I2NbTe2(101) surface (space group #12) by ML-r²SCAN → ionization potential 5.19 eV
F2Ga6IO14Sb(011) surface (space group #1) by ML-r²SCAN → ionization potential 7.97 eV